Estimates for ideal, clean interfaces

formula & method & remark & result \\
\hline
Al$_{5}$C$_{3}$N(0001) covered by Pt$_{2}$Si$_{3}$(0001) & surrogate r²SCAN+rVV10 & this method failed a lab check: work of separation & work of separation (WoS) 1.6 J/m^2 \\
SrO$_{2}$(001) covered by CsPbCl$_{3}$(100) & surrogate r²SCAN+rVV10 & - & work of separation (WoS) 0.4 J/m^2 \\
Y$_{2}$GeO$_{5}$(10$\bar{1}$) covered by LaSn$_{3}$(100) & surrogate r²SCAN+rVV10 & this method failed a lab check: work of separation & work of separation (WoS) 1.5 J/m^2 \\
Ti$_{2}$O(0001) covered by Co$_{2}$Al$_{9}$(001) & surrogate r²SCAN+rVV10 & - & work of separation (WoS) 4.2 J/m^2 \\
Sr$_{3}$GeO(100) covered by ZrTe$_{3}$(001) & surrogate r²SCAN+rVV10 & this method failed a lab check: work of separation & work of separation (WoS) 1.1 J/m^2 \\
I41/a CaMoO4(101) on R-3m CuInO2(11-20) & surrogate r²SCAN+rVV10 & - & work of separation (WoS) 1 J/m^2 \\
V$_{2}$O$_{5}$(001) covered by BeSe(111)A & surrogate r²SCAN+rVV10 & - & work of separation (WoS) 1.1 J/m^2 \\
ZrCoBi(110) covered by rhombohedral GeTe(11$\bar{2}$0) & surrogate r²SCAN+rVV10 & - & work of separation (WoS) 1.8 J/m^2 \\
P6/mmm TaB2(10-11) on P213 RhSi(100) & surrogate r²SCAN+rVV10 & - & work of separation (WoS) 2.8 J/m^2 \\
HfS$_{2}$(0001) covered by ThRh$_{3}$(111) & surrogate r²SCAN+rVV10 & this method failed a lab check: work of separation & work of separation (WoS) 1.3 J/m^2 \\
AgAuF$_{4}$(100) covered by orthorhombic CaSnO$_{3}$(010) & surrogate r²SCAN+rVV10 & - & work of separation (WoS) 1.2 J/m^2 \\
Pd$_{7}$Se$_{2}$(10$\bar{1}$) covered by Ti$_{2}$InN(0001) & surrogate r²SCAN+rVV10 & - & work of separation (WoS) 4.7 J/m^2 \\
Nb$_{3}$Sn(110) covered by Sn(110) & surrogate r²SCAN+rVV10 & - & work of separation (WoS) 3.5 J/m^2 \\
Os(0001) on top of WSi-terminated W$_{5}$Si$_{3}$(110) & surrogate r²SCAN+rVV10 & this method has passed no lab check, and failed one on pairs that react & interfacial cleavage energy 5.1 J/m^2 \\
CaI$_{2}$(0001) covered by Nb$_{5}$N$_{6}$(0001) & surrogate r²SCAN+rVV10 & this method failed a lab check: work of separation & work of separation (WoS) 0.6 J/m^2 \\
Pm-3n W(100) on P63/mmc Tm(10-10) & surrogate r²SCAN+rVV10 & - & work of separation (WoS) 3.9 J/m^2 \\
P4/nmm BaHCl(001) on I4/m CsAgO(110) & surrogate r²SCAN+rVV10 & - & work of separation (WoS) 0.2 J/m^2 \\
Im-3m K(100) on Pm-3m LaCd(110) & surrogate r²SCAN+rVV10 & - & work of separation (WoS) 0.5 J/m^2 \\
Ag$_{2}$ZnSnS$_{4}$(001) covered by TiN(100) & surrogate r²SCAN+rVV10 & this method failed a lab check: work of separation & work of separation (WoS) 0.7 J/m^2 \\
Ti$_{3}$O(10$\bar{1}$1) covered by LaMg$_{3}$(100) & surrogate r²SCAN+rVV10 & - & work of separation (WoS) 2.3 J/m^2 \\
Si(100) covered by FeS$_{2}$(100) & surrogate r²SCAN+rVV10 & - & work of separation (WoS) 1.8 J/m^2 \\
TaSe$_{3}$(10$\bar{2}$) covered by PdTe$_{2}$(0001) & surrogate r²SCAN+rVV10 & - & work of separation (WoS) 0.3 J/m^2 \\
Pt$_{6}$Si$_{5}$(001) covered by Pt(110) & surrogate r²SCAN+rVV10 & - & work of separation (WoS) 4.5 J/m^2 \\
Pa-3 RuTe2(110) on Cc Cu2GeS3(010) & surrogate r²SCAN+rVV10 & - & work of separation (WoS) 0.9 J/m^2 \\